Values estimated by a neural network for real and hypothetical materials (not calculations).

SiGe (84.375% Ge)/Al0.8125Ga0.1875As0.875P0.125 heterojunction (substrate: Si0.25Ge0.75(001))
functional: ML-HSE06 with spin–orbit coupling
remark: this method failed a lab check
valence band offset Ev(Si0.15625Ge0.84375) − Ev(Al0.8125Ga0.1875As0.875P0.125): 1.0 eV

CdTe/HgZnTe (62.5% Hg) heterojunction (substrate: Hg0.5Cd0.5Te(001))
functional: ML-HSE06 with spin–orbit coupling
remark: this method failed a lab check
valence band offset Ev(CdTe) − Ev(Hg0.625Zn0.375Te): -0.4 eV

In0.0625Al0.125Ga0.8125As/InAlP (50% In) heterojunction (substrate: AlAs0.4375Sb0.5625(001))
functional: ML-HSE06 with spin–orbit coupling
remark: this method failed a lab check
valence band offset Ev(In0.0625Al0.125Ga0.8125As) − Ev(In0.5Al0.5P): 0.6 eV

In0.3125Al0.6875As0.6875P0.3125/InGaAs (93.75% In) heterojunction (substrate: GaP0.75Sb0.25(001))
functional: ML-HSE06 with spin–orbit coupling
remark: this method failed a lab check
valence band offset Ev(In0.3125Al0.6875As0.6875P0.3125) − Ev(In0.9375Ga0.0625As): -0.7 eV